Estimates, from a fitted model

Table. ML-estimated total thermal conductivity [W/(cm K)].
Ta₅Ga₃SnO₁₉ is 0.035
CdFe₂S₄ is 0.040
AgTlS₂ is 0.011
Sc0.53Yb1.47Si2O7 is 0.039
TlNa₃Se₂ is 0.009
CaCr₂As₂ is 0.18
KAsTe₂O₈ is 0.020
Sr₂Mn₃V₄H₂O₁₆ is 0.019